Surrogate-model predictions

The complex formed by Al-site C and Al-site Mn in α-Al<sub>2</sub>O<sub>3</sub> (R-3c) was studied in surrogate HSE06 hybrid DFT (remark: shallow levels aren't counted), where its trap depth E<sub>c</sub> − E<sub>t</sub> (1-/0) equals 3.2 eV.